Every entry in this file is a machine-learned estimate of what the listed functional would return, not a calculated or measured result. Some random noise has been added.

Property: binding energy (positive if they attract) (between neutral defects); system: the germanium–iron complex (Ge_Si–Feᵢ) in Si-I; ML-predicted HSE06 value: -0.2 eV.
For the As_Si–Ta_Si pair in zinc-blende Si₀.₅Ge₀.₅ (ordered alloy), ML-predicted HSE06 gives the binding energy of the complex (energy cost of separating the pair) for neutral defects as 0.56 eV.
When a Sn_Ge-Mn_i pair in diamond-cubic germanium (Fd-3m, #227) is treated with ML-predicted HSE06, the binding energy for neutral pair from neutral constituents (positive if bound) is 0.6 eV.
Going by ML-predicted HSE06, the vacancy-dopant cluster binding energy (amount by which the neutral cluster lies below all its isolated neutral parts) for a cluster of one N and two Zn substituted next to a vacancy in diamond-cubic germanium should be 3.7 eV.
With the ML-predicted HSE06 functional, the complex binding energy for neutral defects (energy released on pairing) for La on Ge's site next to interstitial Fe in zinc-blende SiGe (F-43m, an ordered alloy) works out to 2.65 eV.
Modelling a Co–Cr defect pair (Co<sub>Si</sub>–Cr<sub>i</sub>) in zinc-blende Si<sub>0.5</sub>Ge<sub>0.5</sub> (long-range-ordered alloy) with ML-predicted HSE06, one finds that the pair binding energy (neutral defects, energy released on pairing) is 2.30 eV.
Going by ML-predicted HSE06, the Eb for neutral defects (energy released on pairing) for Ni on Si's site next to Pd on Si's site in diamond cubic Si (Fd-3m) should be about 0.9 eV.
The value we adopt for the ML-predicted HSE06 binding energy (positive if they attract) (between neutral defects) of the Na–Pt complex (NaGe–PtGe) in α-germanium is 1.2 eV.
Within ML-predicted HSE06, the association energy for neutral pair from neutral constituents (energy cost of separating the pair) for substitutional lithium complexed with substitutional magnesium in α-Ge comes to about 2.2 eV.
At the ML-predicted HSE06 level, the E_bind (energy cost of separating the pair) for neutral defects for the Mn–P complex (Mn_i–P_Ge) in zinc-blende Si0.5Ge0.5 (an ordered alloy) is 0.6 eV.
Entry for the complex formed when an extra Hf atom between lattice sites joins the NV complex in diamond cubic Si (Fd-3m): ML-predicted HSE06 sequential binding energy (energy with which the preformed neutral cluster holds one further neutral interstitial) = 4.41 eV.
Result for a complex of one vacancy and one Sb and one Al on adjoining lattice sites in diamond cubic Si (remark: all defects neutral), ML-predicted HSE06 level, total cluster binding energy: about 3.33 eV.
The table lists the ML-predicted HSE06 binding energy (positive if they attract) (between neutral defects) for Pt on Ge's site next to interstitial Hf in diamond-cubic Ge (Fd-3m) as 2.0 eV.
In ML-predicted HSE06, the complex binding energy for neutral pair from neutral constituents (positive means attraction) associated with a substitutional rhenium dopant neighboring a copper interstitial defect in Ge is about 1.5 eV.
System: the Sn-F pair (Sn_Ge–F_Ge) in zinc-blende Si0.5Ge0.5 (ordered alloy); functional: ML-predicted HSE06; binding energy (positive if they attract) (between neutral defects): about 0.5 eV.
The binding energy (positive if they attract) (between neutral defects) for interstitial Fe next to S at the Si position in zinc blende Si0.5Ge0.5 (F-43m, ordered alloy phase), according to ML-predicted HSE06, is 0.80 eV.
